# Learned estimates of DFT results (not calculations)

| crystal | symmetry | functional | mean electron effective mass [electron masses] |
|---|---|---|---|
| C16H19FO | P2_1 | ML-r2SCAN+rVV10 | 7 |
| Li2MnNiGeO5 | P2/m | ML-r2SCAN+U | 0.5 |
| Sr2Tl3Cr3FeO12 | P2_1/m | ML-r2SCAN+U | 1.2 |
| α-CoC2O4·2H2O | - | ML-r2SCAN+U+rVV10 | 5 |
| C8H16Cl3B4Te2Yb | P-1 | ML-r2SCAN+rVV10 | 23 |
| CsRbCa2As2 | P4mm | ML-r2SCAN+rVV10 | 0.3 |
| FrCs3Re2Cl10F2 | P-4m2 | ML-r2SCAN+rVV10 | 20 |
| calcium magnesium dioxide | Pmmn | ML-r2SCAN+U | 0.6 |
| C2H6PoSBr4 | P-1 | ML-r2SCAN+rVV10 | 1.0 |
| Li11H14BMnF4 | Cc | ML-r2SCAN+rVV10 | 2.4 |
| Pt2Sc2O7 | Fd-3m | ML-r2SCAN meta-GGA | 1.2 |
| LiAg2AsO4 | I-4 | ML-r2SCAN meta-GGA | 0.4 |
| CsRb2TlAt4 | P4/mmm | ML-r2SCAN+rVV10 | 0.4 |
| FrTlCd2Ir2F12 | P-1 | ML-r2SCAN+U | 1.5 |
| cuprous hexafluorophosphate | Fm-3m | ML-r2SCAN meta-GGA | 0.6 |
| Sn2SiO4 | P-4m2 | ML-r2SCAN+rVV10 | 0.6 |
| CsScC3Se2O3 | P1 | ML-r2SCAN+rVV10 | 2.6 |
| Ba2SrS3O12 | Pmn2_1 | ML-r2SCAN meta-GGA | 0.5 |
| C6H6Br2Cl2CuN4 | P2_1/c | ML-r2SCAN+rVV10 | 17 |
| K3NaBe2H8 | P-3m1 | ML-r2SCAN meta-GGA | 0.7 |
| C16H32N8O4PtSe4 | P-1 | ML-r2SCAN+rVV10 | 5 |
| Rb2CeAg2S4 | C2/m | ML-r2SCAN+rVV10 | 29 |
| NaNb13O33 | C2/m | ML-r2SCAN meta-GGA | 0.8 |
| Na4Mg(NH2)6 | P2_1/m | ML-r2SCAN meta-GGA | 0.5 |